formula; functional; remark; electron barrier [eV]
3C-Ag(111)/orthorhombic SrCaGe(100) Schottky contact; ML-r2SCAN+rVV10 with HSE06 band edges; this method failed a lab check; 0.57
Fm-3m Ag(100) on F-43m TiPtSn(100); ML-r2SCAN+rVV10 with HSE06 band edges; this method failed a lab check; 0.73
tetragonal tantalum phosphide (001)/α-Li3N(11-20) Schottky contact; ML-r2SCAN+rVV10 with HSE06 band edges; this method failed a lab check; 0.19
hexagonal hafnium(10-10)/cubic gallium nitride (110) Schottky contact; ML-r2SCAN+rVV10 with HSE06 band edges; this method failed a lab check; 0.77
D03 triiron silicide (110)/K2NiF4-type Ba2ZrS4(001) Schottky contact; ML-r2SCAN+rVV10 with HSE06 band edges; this method failed a lab check; -0.88
Pnma Co2Si(001) on Fm-3m NaBr(100); ML-r2SCAN+rVV10 with HSE06 band edges; this method failed a lab check; 2.00
cubic TiRu(110)/tetragonal thorium oxyselenide (001) Schottky contact, coincidence cell 2; ML-r2SCAN+rVV10 with HSE06 band edges; this method failed a lab check; -0.28
hexagonal ruthenium(0001)/orthorhombic perovskite barium titanate (100) Schottky contact; ML-r2SCAN+rVV10 with HSE06 band edges; this method failed a lab check; 0.45
hexagonal magnesium(0001)/β-BaCu4S3(010) Schottky contact; ML-r2SCAN+rVV10 with HSE06 band edges; this method failed a lab check; 0.09
rhombohedral trinickel diselenide (10-11)/tetragonal terbium phosphate (100) Schottky contact; ML-r2SCAN+rVV10 with HSE06 band edges; "this method failed a lab check; 4f levels left out"; 3.78
cubic YZn(110)/rhombohedral Ba2NF(10-14) Schottky contact; ML-r2SCAN+rVV10 with HSE06 band edges; this method failed a lab check; 0.13
Fm-3m Co2FeAl(110) on P-3m1 Er2O2Se(01-11); ML-r2SCAN+rVV10 with HSE06 band edges; "this method failed a lab check; 4f levels left out"; 1.33
orthorhombic chrome carbide (001)/6H silicon carbide (10-10) Schottky contact; ML-r2SCAN+rVV10 with HSE06 band edges; this method failed a lab check; 1.44
CaF2-type nickel disilicide (111)/rhombohedral Bi2GeTe4(0001) Schottky contact; ML-r2SCAN+rVV10 with HSE06 band edges; this method failed a lab check; -0.49
Pm-3n Nb3Pt(110) on Ia-3 La2O3(110); ML-r2SCAN+rVV10 with HSE06 band edges; this method failed a lab check; 0.85
hexagonal NbAu2(11-20)/cubic cesium hexachlorostannate (111) Schottky contact; ML-r2SCAN+rVV10 with HSE06 band edges; this method failed a lab check; 0.38
hexagonal tantalum diboride (0001)/cubic strontium chloride (110) Schottky contact; ML-r2SCAN+rVV10 with HSE06 band edges; this method failed a lab check; 2.09
P-3m1 Ni2In3(01-11) on Fm-3m BaO(100); ML-r2SCAN+rVV10 with HSE06 band edges; this method failed a lab check; 0.79
cubic ScPt(110)/hafnium oxide (010) [Pbca] Schottky contact, coincidence cell 2; ML-r2SCAN+rVV10 with HSE06 band edges; this method failed a lab check; 1.39
CsCl-type YAg(111)/trigonal lanthanum oxysulfide (0001) Schottky contact; ML-r2SCAN+rVV10 with HSE06 band edges; this method failed a lab check; 0.64
P21/m Pt6Si5(001) on Ima2 Ba2In2O5(100); ML-r2SCAN+rVV10 with HSE06 band edges; this method failed a lab check; 0.61
monoclinic molybdenum dioxide (10-1)/3R-CuCrO2(1-102) Schottky contact; ML-r2SCAN+rVV10 with HSE06 band edges; this method failed a lab check; 2.10
cubic LaPd3(111)/orthorhombic lanthanum scandate (100) Schottky contact; ML-r2SCAN+rVV10 with HSE06 band edges; this method failed a lab check; 2.23
Pm-3m PrMg(100) on I-42d CuBSe2(101); ML-r2SCAN+rVV10 with HSE06 band edges; "this method failed a lab check; 4f levels left out"; 1.15